Values estimated by a neural network for known or invented materials (not calculations):

1. Fe3IrZr2 (No. 166), (21-31) face: ML-r2SCAN meta-GGA electron work function 3.70 eV
2. TlCdYSe3 (Cc): ML-r²SCAN+rVV10 predicted band gap 2.14 eV
3. Hf4C2LaS (P-6m2): ML-r2SCAN meta-GGA predicted band gap 0.00 eV
4. TiTa4Mo (C2/m): ML-r2SCAN meta-GGA modulus of rigidity (G) 65 GPa
5. bilayer of AlSe: ML-r²SCAN+rVV10 (remark: this method failed a lab check) interfacial work of separation 0.224 J m-2
6. InSe (0001) (P-6m2) grown on tetragonal AlInP2 (100) [zincblende (110)], coincidence cell 3: ML-r²SCAN+rVV10 with HSE06 band edges barrier height for holes going from InSe to AlInP2 0.07 eV
7. AlRu2Nd (No. 12), (001) face: an ML model of the study of adsorption in HSE06 (starting from r²SCAN+rVV10's structures) hybrid-DFT (HSE06) adsorption energy for *O -1.36 eV
8. VIr3 deposited on ZnO (10-10): ML-r²SCAN with HSE06 band edges (remark: this method failed a lab check) n-type SBH -0.06 eV
9. Bi2MgY (No. 4), (010) face: ML-r2SCAN meta-GGA energy of adsorption of OH (r²SCAN meta-GGA) -1.67 eV
10. ordered Ba0.125Sr0.875Mg2GeO4 (No. 31), temperature: 300: ML-r2SCAN meta-GGA isotope-pure κ_ph at T = 300 K, averaged over directions (BTE, r2SCAN) 2.97 W/m-K
11. CrCuKF6 (No. 15): ML-r²SCAN+U (remark: without LO-TO splitting) ω_max(Γ) 583 1/cm
12. tetragonal YSi2 (001) on top of c-BN (110): ML-r²SCAN+rVV10 (remark: this method failed a lab check) separation work 0.80 J m-2
13. glassy SiMgON (27.7 at.% Si, 11.9 at.% Mg, 47.2 at.% O and 13.3 at.% N): ML-r²SCAN+rVV10 (remark: a learned potential made the glass) per-atom formation energy -2.52 eV/atom
14. Pd2Sb2O5 (No. 82): ML-r²SCAN+rVV10 ΔH_f -0.99 eV/atom
15. Si0.71Sr0.29O1.08N0.42 glass: ML-r2SCAN meta-GGA (remark: a learned potential made the glass) ΔE_form -2.48 eV/atom
16. Cd2TlSbO6 (No. 146), at 300 K: ML-r2SCAN meta-GGA lattice thermal conductivity κ_l in the absence of isotopic disorder 4.2 W/m-K